# Approximate values from a learned model (not calculations)

We ran ML-r²SCAN+rVV10 and r²SCAN on CdAl3Sb5 (P2221) and found that its Fröhlich α (electrons) is 0.13.

We ran ML-r²SCAN+rVV10 and r²SCAN on ordered AgAlTe1.5S0.5 (#14) and found that its Fröhlich α (electrons) is 0.35.

When Ca2Hf3AlSbN8 (Cmc21) is calculated with ML-r2SCAN meta-GGA, the Fröhlich α (electrons) is 1.4.

When F4PdZn (#140) is calculated with ML-r2SCAN meta-GGA, the Fröhlich α (electrons) is 5.

When ordered RaTe0.5S2.5 (#8) is calculated with ML-r²SCAN+rVV10 and r²SCAN, the Fröhlich α (electrons) is 1.4.

When Ag3AlO8Si3 (#6) is calculated with ML-r2SCAN meta-GGA, the Fröhlich α (electrons) is 2.5.

We ran ML-r2SCAN meta-GGA on LiLuS3Sr (#12) and found that its Fröhlich α (electrons) is 1.7.

When Bi2Cs2F2O9Se3 (#8) is calculated with ML-r2SCAN meta-GGA, the Fröhlich α (electrons) is 4.

We ran ML-r2SCAN meta-GGA on GaLi3O8P2 (#2) and found that its Fröhlich α (electrons) is 2.5.

We ran ML-r²SCAN+rVV10 and r²SCAN on Rb4MnS6 (R-3c) and found that its Fröhlich α (electrons) is 3.3.

We ran ML-r2SCAN meta-GGA on Hf2O13P2Pt2 (#1) and found that its Fröhlich α (electrons) is 3.5.

When NbO4Sc (#13) is calculated with ML-r2SCAN meta-GGA, the Fröhlich α (electrons) is 3.0.